Compound, Space group, Case, Method, Remark, Result
La6GeAs2Se3, C2/m, (11-1) surface, ML-r²SCAN+rVV10, -, work function Φ 2.8 eV
monolayer Bi2Te3 on VS2, -, -, ML-r²SCAN+rVV10, -, work of separation without relaxation 0.3 J/m2
a-Ge₁₅S₁₇Sb₂₆Te₄₂, -, -, ML-r²SCAN+rVV10, a learned potential made the glass, E-modulus 21 GPa
a-Zr₀.₅₇Pb₀.₄₃O₁.₅₇, -, -, ML-r²SCAN with HSE06's shift, a learned potential made the glass; this method failed a lab check, estimated Tauc gap energy ET 3.3 eV
V3Ga4Si6Ge14, Cmmm, (130) surface, ML-DFT-r2SCAN, -, work function Φ 4.6 eV
MgBe3P6S4, P21, -, ML-DFT-r2SCAN, -, bulk modulus B 73 GPa
Pu₆HfO₇, R-3, -, ML-DFT-r2SCAN, -, modulus of rigidity (G) 60 GPa
Rh₂Na₄Si₂₃, P4₂/mmc, -, ML-DFT-HSE06, -, estimated band gap Eg 0.0 eV
"InGaP (In content 43.75%)/InGaAs (In content 50%), (110) orientation, at the in-plane lattice constant of InAs", -, -, ML-HSE06 + spin-orbit coupling, this method failed a lab check, band offset CBM(In₀.₅Ga₀.₅As) − CBM(In₀.₄₃₇₅Ga₀.₅₆₂₅P) -0.3 eV
ordered Ba₀.₈Ca₀.₂Te, R-3m, -, ML-DFT-HSE06, -, estimated band gap Eg 2.2 eV
Nb₄ScC₄, I4/m, -, ML-DFT-r2SCAN, -, enthalpy of formation -0.7 eV/atom
calcium selenogallate, Fddd, N replacing Se (N_{Se}), ML-r²SCAN with HSE06 band edges, further charges may be stable, (-/0) level relative to the valence band maximum 0.6 eV
CaRaSb₄, Pm, -, ML-r²SCAN+rVV10, -, bulk modulus B 34 GPa
a-Si₀.₉₁Ba₀.₀₉O₁.₉₁, -, -, an ML model of a learned potential, -, density 2.5 g/cm3
CaPt₂Fe, R-3m, -, ML-DFT-r2SCAN, -, bulk modulus B 126 GPa
KNa2SiAs9P, P-1, (11-1) surface, ML-r²SCAN+rVV10, -, specific surface energy 0.4 J/m2
"In₀.₆₂₅Al₀.₁₂₅Ga₀.₂₅As/AlAsSb (Sb content 50%), (001) orientation, at the in-plane lattice constant of In₀.₃₇₅Al₀.₆₂₅As", -, -, ML-HSE06 + spin-orbit coupling, this method failed a lab check, band offset VBM(In₀.₆₂₅Al₀.₁₂₅Ga₀.₂₅As) − VBM(AlAs₀.₅Sb₀.₅) 0.0 eV
monoclinic ZrTe₃ (101)/cubic Ca (100) stack, -, -, ML-r²SCAN+rVV10, this method failed a lab check, work of separation 2.0 J/m2
Ce (001)–ZrO₂ (101) (tetragonal zirconia type) interface, -, -, ML-r²SCAN+rVV10, this method failed a lab check, work of separation 1.8 J/m2
MnTe, Fm-3m, "Mn migration by the vacancy mechanism, charge: 2, path: the easiest", ML-r²SCAN on a learned potential's paths, -, migration energy barrier 0.8 eV
K(110) on BaO(001) (rock salt structure), -, -, ML-r²SCAN+rVV10, this method failed a lab check, work of separation 0.2 J/m2
Sn₂Ru, I4₁/amd, -, ML-PBEsol + spin-orbit coupling, -, electron-phonon resistivity at 300 K 53 micro-ohm cm
(111) fluorite thorium oxide surface, -, -, ML-r²SCAN+rVV10, -, ionization potential 6.2 eV
Co₅₃Fe₁₉Mo₁₃Ti₁₅ amorphous alloy, -, -, ML-DFT-r2SCAN, a learned potential made the glass, energy of formation ΔEf 0.1 eV/atom
3C-SiC (110) contacted by NbCr₂, -, -, ML-r²SCAN with HSE06 band edges, this method failed a lab check, n-SBH 0.4 eV
Ta₃ScN₆, Cm, -, ML-DFT-r2SCAN, without LO-TO splitting, highest Γ-point phonon frequency 837 1/cm
PtCo3, Pm-3m, -, "ML-r²SCAN, from the Fermi surface", -, average unscreened plasma frequency 6.8 eV
TiSrN₂, P4/nmm, Ti self-interstitial (Tiᵢ), ML-r²SCAN with HSE06 band edges, further charges may be stable, (0/+) level relative to the valence band maximum 2.0 eV
SnZn₉K₆Ge₂P₁₂, C222, temperature: 300, ML-r²SCAN+rVV10, -, "isotopically pure average lattice thermal conductivity at room temperature (r2SCAN, BTE) 1.6 W/(m K)"
(10-10) Sc₂Zn₃S₆ surface, R3, -, ML-r²SCAN+rVV10, -, specific surface energy 0.7 J/m2
Rh₉MoSn₈S₂₄, P4₂/m, -, ML-DFT-r2SCAN, -, bulk modulus B 94 GPa
6H SiC(0001)B on P-421m BaS3(001), -, -, ML-r²SCAN+rVV10 with HSE06 band edges, -, band offset VBM(SiC) − VBM(BaS₃) -0.5 eV